ML-r2SCAN meta-GGA gives CsAsF6 in R-3m a r2SCAN band gap without spin-orbit coupling of 6.6 eV.
ML-r2SCAN meta-GGA predicts that triclinic P<sub>7</sub>H<sub>14</sub>ClNS<sub>2</sub>Sn in P1, triclinic has a r2SCAN band gap without spin-orbit coupling of 2.6 eV.
ML-r2SCAN meta-GGA predicts that orthorhombic Al<sub>4</sub>CaS<sub>7</sub> in Pmn2<sub>1</sub>, orthorhombic has a r2SCAN band gap without spin-orbit coupling of 3.9 eV.
ML-r2SCAN meta-GGA predicts that Sr3AlP3 in Pnma has a r2SCAN band gap without spin-orbit coupling of 1.2 eV.
ML-r2SCAN meta-GGA gives triclinic TiZrLi<sub>4</sub>Te<sub>2</sub>O<sub>12</sub> in P-1, triclinic a r2SCAN band gap without spin-orbit coupling of 3.0 eV.
ML-r2SCAN meta-GGA gives K2Ta2Sb2SCl8O8 in P-1 a r2SCAN band gap without spin-orbit coupling of 3.2 eV.
ML-r2SCAN meta-GGA gives rhombohedral SnB<sub>2</sub>O<sub>4</sub> in R-3c, rhombohedral a r2SCAN band gap without spin-orbit coupling of 3.6 eV.
ML-r2SCAN meta-GGA gives tetragonal rubidium zinc bromide in I-42m, tetragonal a r2SCAN band gap without spin-orbit coupling of 4.4 eV.
ML-r2SCAN meta-GGA gives AcMgSbO in P4/nmm a r2SCAN band gap without spin-orbit coupling of 1.3 eV.
ML-r2SCAN meta-GGA gives triclinic C<sub>20</sub>H<sub>14</sub>CdN<sub>16</sub>Se<sub>2</sub> in P-1, triclinic a r2SCAN band gap without spin-orbit coupling of 2.7 eV.
ML-r2SCAN meta-GGA predicts that La2SeS2 in Immm has a r2SCAN band gap without spin-orbit coupling of 2.5 eV.
ML-r2SCAN meta-GGA predicts that monoclinic Cu<sub>3</sub>P<sub>11</sub> in Cm, monoclinic has a r2SCAN band gap without spin-orbit coupling of 0.9 eV.
ML-r2SCAN meta-GGA gives monoclinic SnCdKRb in P2<sub>1</sub>/m, monoclinic a r2SCAN band gap without spin-orbit coupling of 0.4 eV.
ML-r2SCAN meta-GGA gives orthorhombic PbLi<sub>2</sub>S<sub>2</sub> in Pbcn, orthorhombic a r2SCAN band gap without spin-orbit coupling of 2.4 eV.
ML-r2SCAN meta-GGA gives orthorhombic zinc metaborate in Imma, orthorhombic a r2SCAN band gap without spin-orbit coupling of 4.6 eV.
ML-r2SCAN meta-GGA predicts that monoclinic GaBe<sub>2</sub>BaSb<sub>2</sub>P in C2/c, monoclinic has a r2SCAN band gap without spin-orbit coupling of 0.3 eV.
ML-r2SCAN meta-GGA predicts that orthorhombic ThGa<sub>2</sub>Br<sub>6</sub> in Pnnm, orthorhombic has a r2SCAN band gap without spin-orbit coupling of 2.9 eV.
ML-r2SCAN meta-GGA predicts that monoclinic BaCsP<sub>3</sub>O<sub>6</sub>N<sub>3</sub>H<sub>3</sub> in C2/m, monoclinic has a r2SCAN band gap without spin-orbit coupling of 5.7 eV.
ML-r2SCAN meta-GGA predicts that cubic Be<sub>3</sub>CdSe<sub>4</sub> in P-43m, cubic has a r2SCAN band gap without spin-orbit coupling of 3.1 eV.
ML-r2SCAN meta-GGA gives orthorhombic V<sub>3</sub>O<sub>7</sub>F in Pnma, orthorhombic a r2SCAN band gap without spin-orbit coupling of 2.2 eV.
ML-r2SCAN meta-GGA predicts that triclinic Sr<sub>2</sub>RaSb<sub>2</sub>Se<sub>8</sub> in P-1, triclinic has a r2SCAN band gap without spin-orbit coupling of 1.4 eV.
ML-r2SCAN meta-GGA gives monoclinic NH<sub>4</sub>BVO<sub>4</sub>F in Cc, monoclinic a r2SCAN band gap without spin-orbit coupling of 3.2 eV.
ML-r2SCAN meta-GGA gives monoclinic C<sub>17</sub>H<sub>16</sub>ClNO in P2<sub>1</sub>, monoclinic a r2SCAN band gap without spin-orbit coupling of 3.4 eV.
ML-r2SCAN meta-GGA gives Dy2Hf2O7 in Fd-3m (remark: 4f levels left out) a r2SCAN band gap without spin-orbit coupling of 4.0 eV.